Estimates, from a fitted model

# ML-estimated highest zone-centre phonon frequency [cm^-1]; ML-estimated heat of formation [eV/atom]; ML-estimated characteristic Debye temperature [K]
In0.2Si0.24Sn0.4TePb0.16 300 -0.29 159
Ca2NaClO6 980 -1.81 436
Cs0.04Rb1.96SnCl6 317 -1.76 151
Cs3KSe2O11 947 -1.05 180
TbTa3O9 928 -3.30 449
Cs2NaAuF6 517 -2.32 208
KMg0.94Be0.06P 408 -0.80 366
Fe2H2O5Sr 2079 -1.85 428